Estimates for ideal, clean interfaces

Nb₃B₂(100)/MgI₂(011̄1) by ML-predicted r2SCAN+rVV10 (remark: this method failed a lab check: work of separation) -> work of separation per unit area 1.22 J/m2
Cr₃C(010)/NaRhO₂(0001) by ML-predicted r2SCAN+rVV10 (remark: this method failed a lab check: work of separation) -> work of separation per unit area 1.08 J/m2
Zn(0001)/Ti-terminated Ti₅Si₃(0001) (Mn5Si3 structure) by ML-predicted r2SCAN+rVV10 (remark: this method has passed no lab check, and failed one on pairs that react) -> interface separation energy 3.01 J/m2
NaCl(100)/SrHfO₃(101) by ML-predicted r2SCAN+rVV10 -> work of separation per unit area 1.12 J/m2